These calculated values have been blurred a little, so none is exact

Q: What does approximate r2SCAN give for S hopping via vacancies in Al2O3 [C2/m] (θ-phase, on O's site, paired with a vacancy of O, charge 0) (remark: At the highest saddle the closed shell isn't the lowest electronic state)?
A: The migration enthalpy (along [0 1 0]) is 4.63 eV.

Task: estimate the approximate r2SCAN result for Ag migration by the interstitial mechanism in LaAlO3 [R-3c] (rhombohedral, charge +2, unpaired electrons: 1).
Answer: activation energy for migration (in all three dimensions) 1.98 eV

Task: estimate the approximate r2SCAN result for the +2 state of Hf in interstitial configuration in ZrO2 [P21/c] (monoclinic).
Answer: migration barrier (along [1 0 0]) 2.29 eV

Q: What does approximate r2SCAN give for interstitially diffusing Ru in the +1 charge state in Y3Al5O12 [Ia-3d] (garnet, unpaired electrons: 1)?
A: The migration enthalpy (along [1 1 1]) is 0.35 eV.

Q: What does approximate r2SCAN give for interstitial Ga in the +1 charge state in YOF (rhombohedral)?
A: The long-range migration barrier (within the (0 0 1) plane) is 1.56 eV.

Q: What does approximate HSE06 give for the 0 state of In_Si + V_Si complex in Si [Fd-3m] (diamond-cubic, unpaired electrons: 1)?
A: The hopping barrier for long-range diffusion (in all three dimensions) is 2.56 eV.

Q: What does approximate r2SCAN give for the Mg interstitial, q = +2 in ZrSiO4 (zircon-type)?
A: The migration enthalpy (along [0 0 1]) is 0.12 eV.

Task: estimate the approximate r2SCAN result for interstitial He diffusion in TiSi2 [Fddd] (C54).
Answer: kinetic barrier to long-range diffusion (in all three dimensions) 0.61 eV

Task: estimate the approximate r2SCAN result for Te_As + V_As complex [+2] in zinc-blende GaAs (remark: The guest and the vacancy have formal charges of one sign, so they may repel, and be kept together only by the definition; The lowest form's or the saddle's largest moves, in the smaller cell and then in HSE06, add up to over 0.8 Å, so HSE06's value is less sure).
Answer: migration energy (in all three dimensions) 2.64 eV

Q: What does approximate HSE06 give for Co interstitial [+1] in Si2N2O (orthorhombic, unpaired electrons: 2)?
A: The hopping barrier for long-range diffusion (along [0 0 1]) is 0 eV.

Task: estimate the approximate r2SCAN result for mobile interstitial Mo carrying total charge +2 in HfO2 (polar orthorhombic) (remark: If the spin changes on the way, to 2 unpaired electrons, the barrier in r2SCAN could be as low as 2.79 eV; If the spin changes on the way, to 2 unpaired electrons, the barrier in HSE06 could be as low as 2.98 eV).
Answer: migration barrier (along [1 0 0]) 3.12 eV

Q: What does approximate r2SCAN give for the interstitial K atom in charge state +1 in SiO2 (α-quartz)?
A: The diffusion barrier (along [0 0 1]) is 0.41 eV.